## Mg2C [Fm-3m], interstitial C, in the growth that favours it most
ML-r2SCAN with HSE06 band edges results
remark: further charges may be stable
formation energy ΔEf with the Fermi level at the center of the bandgap: 2.58 eV

## CaGa2Se4 [Fddd], F on Se's site, in the growth that favours it most
ML-r2SCAN with HSE06 band edges results
remark: further charges may be stable
formation energy ΔEf with the Fermi level at the center of the bandgap: 1.69 eV

## monocalcium silicate [P21/c], Cu at an interstitial site (Cu_i)
an ML model of the study of a defect (r2SCAN, against HSE06's band edges) results
remark: further charges may be stable
defect formation energy for a midgap Fermi level, minimized over the allowed atomic chemical potentials: 1.97 eV

## barium monoselenide [P42/m], vanadium at an interstitial site
an ML model of the study of a defect (r2SCAN, against HSE06's band edges) results
remark: further charges may be stable
defect formation energy for a midgap Fermi level, minimized over the allowed atomic chemical potentials: 1.41 eV

## cadmium monosulfide [Fm-3m], Mg at an interstitial site (Mg_i), in the growth environment that most promotes this defect
ML-r2SCAN with HSE06 band edges results
remark: further charges may be stable
formation energy ΔEf with the Fermi level at the center of the bandgap: 0.20 eV

## Al2TeO6 [P1], Cl substitutional on O (ClO), in the growth environment that most promotes this defect
ML-r2SCAN with HSE06 band edges results
remark: further charges may be stable
formation energy ΔEf with the Fermi level at the center of the bandgap: 2.93 eV

## zinc germanium diarsenide [I-42d], C substitutional on As (CAs), in the growth environment that most promotes this defect
ML-r2SCAN with HSE06 band edges results
remark: further charges may be stable
formation energy ΔEf with the Fermi level at the center of the bandgap: 2.00 eV

## cadmium monoxide [P63mc], antisite O on the Cd sublattice (OCd), in the growth environment that most promotes this defect
ML-r2SCAN+rVV10 with HSE06 band edges results
remark: further charges may be stable
formation energy ΔEf with the Fermi level at the center of the bandgap: 3.39 eV

## ZrNiSn [F-43m], Al on Sn's site, in the growth that favours it most
ML-r2SCAN with HSE06 band edges results
remark: further charges may be stable
formation energy ΔEf with the Fermi level at the center of the bandgap: 0.63 eV

## K5In4I9 [I4/mmm], interstitial H
an ML model of the study of a defect (r2SCAN+rVV10, against HSE06's band edges, with one trapped carrier's self-interaction removed) results
remark: further charges may be stable
defect formation energy for a midgap Fermi level, minimized over the allowed atomic chemical potentials: 1.51 eV

## bixbyite gallium sesquioxide, Te at an interstitial site (Te_i)
an ML model of the study of a defect (r2SCAN, against HSE06's band edges) results
remark: further charges may be stable
defect formation energy for a midgap Fermi level, minimized over the allowed atomic chemical potentials: 6.19 eV

## monoclinic BiBa2SbO6, Pb substitutional on Bi (PbBi), in the growth environment that most promotes this defect
ML-r2SCAN with HSE06 band edges results
remark: further charges may be stable
formation energy ΔEf with the Fermi level at the center of the bandgap: -0.25 eV

## GaPt2Zr2Sb [I-42d], Sn substitutional on Sb (SnSb), in the growth environment that most promotes this defect
ML-r2SCAN with HSE06 band edges results
remark: further charges may be stable
formation energy ΔEf with the Fermi level at the center of the bandgap: -0.14 eV

## MoLa6O12 [R-3], antisite Mo on the La sublattice (MoLa), in the growth environment that most promotes this defect
ML-r2SCAN with HSE06 band edges results
remark: further charges may be stable
formation energy ΔEf with the Fermi level at the center of the bandgap: -1.25 eV

## MgBeS2 [P-4m2], S on Mg's site, in the growth that favours it most
ML-r2SCAN with HSE06 band edges results
remark: further charges may be stable
formation energy ΔEf with the Fermi level at the center of the bandgap: 1.75 eV

## beryllium silicon nitride [Pna21], Sr at an interstitial site (Sr_i)
an ML model of the study of a defect (r2SCAN, against HSE06's band edges) results
remark: further charges may be stable
defect formation energy for a midgap Fermi level, minimized over the allowed atomic chemical potentials: 8.67 eV